Estimated by a model fitted to DFT

## Bi(0001) on top of Li2CO3(001)
ML-r2SCAN+rVV10 results
remark: this method failed a lab check: a work of adhesion's change between two substrates
separation work: 0.25 J m-2

## NbSi2(0001) grown on As2Se3(010)
ML-r2SCAN+rVV10 results
remark: this method failed a lab check: work of separation
ideal work of separation (W_sep): 1.17 J m-2

## TaAs(103) grown on LuPd(100)
ML-r2SCAN+rVV10 results
ideal work of separation (W_sep): 3.05 J m-2

## LuPd(110) grown on MoB(001)
ML-r2SCAN+rVV10 results
ideal work of separation (W_sep): 3.24 J m-2